# Values estimated by a neural network

Task: estimate the ML-r2SCAN+rVV10 result for B₁₆H₁₈NPS₂ in No. 14.
Answer: mean electron mass 5.2 m_e

Task: estimate the ML-r2SCAN+rVV10 result for SnLaSbO₆ in No. 149.
Answer: bulk modulus 144 GPa

Q: What does ML-r2SCAN+rVV10 with HSE06 band edges give for P on Se's site in CsBi2Se3 in Pnma (in the growth that favours it most) (remark: further charges may be stable)?
A: The formation energy with Fermi level in mid gap is 0.82 eV.

Q: What does an ML model of a dielectric-dependent hybrid+SOC give for β-Al₀.₅In₀.₂₅Ga₁.₂₅O₃/β-AlInₓGa₁₋ₓO₃ (x = 0.25) (substrate: β-Al₀.₇₅Ga₁.₂₅O₃(2̄01)) (remark: this method failed a lab check)?
A: The electron barrier from the first layer into the second is 0.37 eV.

Task: estimate the ML-DFT (r2SCAN) result for a neutral O vacancy in SrAgO2 in Cmcm (O-rich).
Answer: defect formation energy 1.49 eV

Q: What does ML-DFT (r2SCAN) give for Cu₂Ba₆N (101̄) in No. 14?
A: The surface energy is 0.33 J/m2.

Q: What does ML-DFT (r2SCAN) give for MnCaGe₃ in No. 194?
A: The energy of formation is -0.31 eV/atom.

Task: estimate the ML-r2SCAN+rVV10 with HSE06 band edges result for a ScCl₃(0001) (R3̄)/GdAlO₃(001) (Pnma) junction (remark: 4f levels left out).
Answer: valence offset (film less substrate) -1.65 eV